Nb3Cr(PO4)6 in R3 was studied in ML-r2SCAN, where its highest transverse thin-film piezoelectric coefficient e31,f equals 0.159 C m⁻².
S5SnSr4 in I4 was studied in ML-r2SCAN+rVV10, where its bulk modulus B equals 51 GPa.
Ag2Ca3Pd in Cmmm was studied in ML-r2SCAN, where its lowest unscreened intraband plasma energy over electric-field directions equals 5.36 eV.
Cl6CsPtRb in P312 was studied in ML-r2SCAN+rVV10, where its hole eff. mass (c direction) equals 14.4 m₀.